Machine-learning estimates, not calculations

Task: estimate the surrogate HSE06 result for an extra, interstitial Cu atom beside C replacing a Hf atom in monoclinic HfO2.
Answer: energy gain upon C_Hf(-3) + Cu_i(-1) → C_Hf–Cu_i(-4) 2.95 eV

Task: estimate the ML-predicted HSE06 result for a complex of a Ca atom occupying a Zr site and In on the Zr site in monoclinic ZrO2.
Answer: fixed-charge binding energy for Ca_Zr(0) + In_Zr(-1) → Ca_Zr–In_Zr(-1) 0.57 eV

Q: What does ML-estimated HSE06 give for the 1NN complex of the N interstitial with Nb occupying one Al site in theta-Al2O3 [C2/m]?
A: The energy lowering upon pairing, Nb_Al(+1) + N_i(-1) → Nb_Al–N_i(0) is 1.54 eV.

Q: What does estimated HSE06 give for B on Si's site next to a vacancy of Si in low quartz (SiO2)?
A: The binding energy (Fermi level at mid-gap) is 0.84 eV.